Estimated by a model fitted to DFT

When the Br interstitial with charge +1 in La2O3 (hexagonal) is calculated with ML-r2SCAN, the migration barrier is 1.11 eV.